# Output of a DFT surrogate for materials that may not exist

ML-r2SCAN + spin-orbit coupling predicts that RbHgH3 in Pm-3m, no. 221 has a r2SCAN Eg w/ SOC of 1.15 eV.
ML-r2SCAN + spin-orbit coupling predicts that Hg(SbF6)Cl in C2 has a r2SCAN Eg w/ SOC of 2.65 eV.
ML-r2SCAN + spin-orbit coupling predicts that Ba8ZnCa3W4O24 in P-1 has a r2SCAN Eg w/ SOC of 3.24 eV.
ML-r2SCAN + spin-orbit coupling predicts that Si12H9Cl2N5OZn2 in C2/c has a r2SCAN Eg w/ SOC of 2.52 eV.
ML-r2SCAN + spin-orbit coupling predicts that C3H9AlCl3P in P21/m, no. 11 has a r2SCAN Eg w/ SOC of 6.07 eV.
ML-r2SCAN + spin-orbit coupling gives InGa3(BO3)4 in P21/c, no. 14 a r2SCAN Eg w/ SOC of 4.31 eV.
ML-r2SCAN + spin-orbit coupling predicts that YHfN4F7 in P-1, no. 2 has a r2SCAN Eg w/ SOC of 5.28 eV.
ML-r2SCAN + spin-orbit coupling predicts that C6H7NO2Se in Pc, no. 7 has a r2SCAN Eg w/ SOC of 3.11 eV.
ML-r2SCAN + spin-orbit coupling gives Si18H20N2S2 in P-1, no. 2 a r2SCAN Eg w/ SOC of 2.03 eV.
ML-r2SCAN + spin-orbit coupling gives C8H8F2N2 in P21/c, no. 14 a r2SCAN Eg w/ SOC of 4.19 eV.
ML-r2SCAN + spin-orbit coupling gives Ti2Pt2InBi in I-42d, no. 122 a r2SCAN Eg w/ SOC of 0.69 eV.
ML-r2SCAN + spin-orbit coupling predicts that SrCdS2 in I41/amd, no. 141 has a r2SCAN Eg w/ SOC of 1.70 eV.
ML-r2SCAN + spin-orbit coupling gives AgRhO2 in Pna21, no. 33 a r2SCAN Eg w/ SOC of 0.54 eV.
ML-r2SCAN + spin-orbit coupling gives BaLaInS4 in P21/m a r2SCAN Eg w/ SOC of 2.04 eV.
ML-r2SCAN + spin-orbit coupling predicts that CaSiB2S6 in Cccm, no. 66 has a r2SCAN Eg w/ SOC of 2.69 eV.
ML-r2SCAN + spin-orbit coupling gives Cs2KAl3F12 in R-3m, no. 166 a r2SCAN Eg w/ SOC of 8.08 eV.
ML-r2SCAN + spin-orbit coupling predicts that Sr2PN3 in Cmcm, no. 63 has a r2SCAN Eg w/ SOC of 2.26 eV.
ML-r2SCAN + spin-orbit coupling predicts that Cs3Rb3Zr3Bi4Te15 in P42/mnm has a r2SCAN Eg w/ SOC of 0.49 eV.
ML-r2SCAN + spin-orbit coupling gives Tl9H12BNO5 in P-1, no. 2 a r2SCAN Eg w/ SOC of 1.55 eV.
ML-r2SCAN + spin-orbit coupling predicts that Sr6UZn2O11 in P-1, no. 2 has a r2SCAN Eg w/ SOC of 1.82 eV.
ML-r2SCAN + spin-orbit coupling predicts that Al2H33C31SN5O6 in P21 has a r2SCAN Eg w/ SOC of 2.24 eV.
ML-r2SCAN + spin-orbit coupling gives RbSc(TeO3)(TeO4) in R-3m a r2SCAN Eg w/ SOC of 3.05 eV.
ML-r2SCAN + spin-orbit coupling predicts that Sr2As2Se5 in P-3m1 has a r2SCAN Eg w/ SOC of 0.52 eV.
ML-r2SCAN + spin-orbit coupling predicts that BaCu2As2S6 in R-3c, no. 167 has a r2SCAN Eg w/ SOC of 1.30 eV.
ML-r2SCAN + spin-orbit coupling predicts that Rb2NaMg2ScH10 in Fm-3m, no. 225 has a r2SCAN Eg w/ SOC of 3.04 eV.
ML-r2SCAN + spin-orbit coupling gives C9H12BrN3O4S in P-1 a r2SCAN Eg w/ SOC of 2.94 eV.
ML-r2SCAN + spin-orbit coupling predicts that C15H17FN2O2 in P-1, no. 2 has a r2SCAN Eg w/ SOC of 3.10 eV.
ML-r2SCAN + spin-orbit coupling predicts that K2ZnI2Cl2 in I4/mmm, no. 139 has a r2SCAN Eg w/ SOC of 2.90 eV.
ML-r2SCAN + spin-orbit coupling predicts that C46H26Cl6 in P-1, no. 2 has a r2SCAN Eg w/ SOC of 1.92 eV.
ML-r2SCAN + spin-orbit coupling predicts that Ba4LaNb3O13 in P21/c, no. 14 has a r2SCAN Eg w/ SOC of 3.64 eV.
ML-r2SCAN + spin-orbit coupling gives KPbPS4 in Pnma, no. 62 a r2SCAN Eg w/ SOC of 2.46 eV.
ML-r2SCAN + spin-orbit coupling gives C6H2NF5 in Cc, no. 9 a r2SCAN Eg w/ SOC of 3.48 eV.